# Surrogate-model predictions for real and hypothetical materials (not simulated directly)

Al$_3$In$_3$N$_4$O$_2$ (No. 35); ML-DFT (r2SCAN); G-modulus 66 GPa
ZnO (P63/m), O migration by the vacancy mechanism, charge: -2, path: the easiest; ML-r2SCAN+rVV10 on a learned potential's paths; migration energy 1.15 eV
amorphous B49Mg26Y25 oxide; ML-r2SCAN with HSE06's shift (remark: a learned potential made the glass; this method failed a lab check); estimated optical band gap E$_g$ from the Tauc plot 6.41 eV
Ba$_2$GeS$_4$ (No. 14), (110) surface plane, from the bulk band edges; ML-hybrid DFT (HSE06); ionization energy 5.14 eV
Pd$_4$Pt$_{11}$Hg$_2$Bi$_{12}$Sn$_2$ (No. 166), (0001) surface plane; an ML model of the study of adsorption in HSE06+D4 (starting from r2SCAN's structures); HSE06+D4 adsorption energy of hydrogen -0.12 eV
monolayer BiOI contacted by As(0001); ML-r2SCAN+rVV10 with HSE06 band edges (remark: this method failed a lab check); electron injection barrier -0.18 eV
CsNi(SeO4)2 (R-3); ML-r2SCAN+U; effective mass (holes) 6.9 m_e
Mg$_6$Zn$_9$Ag$_6$Te$_3$Se$_2$S$_{13}$ (No. 4), Zn–S antisite pair, charge: 0; ML-r2SCAN+rVV10; antisite pair formation energy (nearby sites) 4.12 eV
ScPdAl (No. 62); ML-DFT (r2SCAN); estimated E$_g$ 0.00 eV
LaYPd2S2Te2 (P4mm), neutral S vacancy, S-rich; ML-DFT (r2SCAN); formation energy 2.91 eV
Pt(111) on Pt2Si(101) (ThH2 structure); ML-r2SCAN+rVV10 (remark: this method failed a lab check); work of separation (WoS) 3.05 J/m2
Zr$_4$InAlB$_2$ (No. 187); ML-DFT (r2SCAN); plasma frequency ω$_p$ 3.85 eV